1. ZrTlAl2As3Se [Pm]: ML-HSE estimated electronic band gap 0.6 eV
2. Ag2SiS3(001) (P21/c)/ScAlN2(010) (Pmc21) [wurtzite (10-10)] heterostructure: ML-r²SCAN+rVV10 with HSE06 band edges VBO (Ag2SiS3 − ScAlN2) -0.2 eV
3. non-crystalline silicon yttrium tantalum oxynitride (Si0.76Y0.14Ta0.1O1.344N0.424): ML-HSE (remark: a learned potential made the glass) estimated energy gap including band tails 4.1 eV
4. CaY7Mn7ThO24 [P1], (001) slab: ML-r²SCAN ionization energy 4.0 eV
5. Co5Al [C2/m], (100) surface: ML-RPBE E_ads(H) from RPBE -0.5 eV
6. Cd5P2Cl4 [Cm]: ML-r²SCAN+rVV10 modulus of elasticity in shear 9 GPa
7. Ba3SiO5(110) (I4/mcm)/InGaAs2(001) (P-4m2) [zincblende (100)] heterostructure: ML-r²SCAN+rVV10 with HSE06 band edges VBO (Ba3SiO5 − InGaAs2) -2.2 eV
8. TaGa2Si (tantalum gallium silicide) [I4/mmm]: ML-r²SCAN estimated electronic band gap 0.0 eV
9. non-crystalline Ge0.36Te0.36Sn0.17Se0.11: ML-r²SCAN+rVV10 (remark: a learned potential made the glass) dens. 5.6 g/cm3
10. Sr2IrS4 (strontium iridium sulfide) [P-62m], (10-10) slab: ML-RPBE E_ads(O) from RPBE 1.0 eV
11. LaSc0.25Al0.75O3/Ba0.5Pb0.5Hf0.75Ti0.25O3 heterojunction, pseudomorphic on LaGaO3(001): an ML model of a dielectric-dependent hybrid+SOC (remark: this method failed a lab check) CBO (Ba0.5Pb0.5Hf0.75Ti0.25O3 − LaAl0.75Sc0.25O3) -1.8 eV
12. Ba5Cr5Ir4Pt6Au5 [I-4]: ML-r²SCAN estimated electronic band gap 0.0 eV